## TlSmSe2 in #166
ML-HSE results
clamped-ion polarisability: 19.1 Å³ per formula unit